Task: estimate the ML-DFT-r2SCAN result for SrSiOsO6 (C2).
Answer: electron effective mass 8.0 electron masses

Q: What does ML-HSE06 with spin-orbit coupling where it matters give for MnPd3O8 (Pnna)?
A: The electron effective mass is 1.19 electron masses.